Machine-learning estimates, not calculations

According to estimated r2SCAN+rVV10, hexagonal Sc5Ge3(10-10) on top of orthorhombic CaSnO3(001) (remark: this method failed a lab check: work of separation) has a work of separation of 3.7 J/m².
At the estimated r2SCAN+rVV10 level, Pm-3m ScRh3(100) on R-3m PtCoO2(0001) shows a work of separation of 5.8 J/m².
At the estimated r2SCAN+rVV10 level, 3C-Ag(111) on top of tetragonal ZrSiSe(001) shows a work of separation of 0.8 J/m².
At the estimated r2SCAN+rVV10 level, Fm-3m La(111) on P63/mmc BN(0001) (remark: this method failed a lab check: work of separation) shows a work of separation of 0.4 J/m².